Neural-network predictions for real and hypothetical materials (not first-principles results)

film of Ta2Se3(10-1) on Sr2ZnN2(001), lattice match 2 by ML-r²SCAN+rVV10 (remark: this method failed a lab check) → work of separation 0.71 J/m²
film of SiGe(110) on AlN(10-10) by ML-r²SCAN+rVV10 (remark: this method failed a lab check) → work of separation 2.08 J/m²
film of SmRh(110) on rhombohedral Al2O3(01-12) by ML-r²SCAN+rVV10 (remark: this method failed a lab check) → work of separation 1.66 J/m²
Pnma PtSi(011) on Fd-3m C(110) by ML-r²SCAN+rVV10 (remark: this method failed a lab check) → work of separation 3.21 J/m²
Pnma Li3PO4(101) on P63mc YN(0001)A by ML-r²SCAN+rVV10 (remark: this method failed a lab check) → work of separation 1.55 J/m²
film of NiSi(001) on Ag2BaGeS4(001) by ML-r²SCAN+rVV10 (remark: this method failed a lab check) → work of separation 1.14 J/m²
film of PtS2(0001) on CoAl2O4(110) by ML-r²SCAN+rVV10 (remark: this method failed a lab check) → work of separation 0.39 J/m²
film of Pb2ZrTiO6(100) [perovskite (110)] on YOF(0001) by ML-r²SCAN+rVV10 (remark: this method failed a lab check) → work of separation 1.09 J/m²
film of Bi2In4S9(001) on CaS(100), lattice match 2 by ML-r²SCAN+rVV10 (remark: this method failed a lab check) → work of separation 0.62 J/m²
film of KSmS2(10-14) on GeF2(101) by ML-r²SCAN+rVV10 (remark: this method failed a lab check) → work of separation 0.68 J/m²
film of Ta(110) on MgS(100) by ML-r²SCAN+rVV10 (remark: this method failed a lab check) → work of separation 1.46 J/m²
film of Ag(111) on IrO2(100) by ML-r²SCAN+rVV10 (remark: this method failed a lab check) → work of separation 1.73 J/m²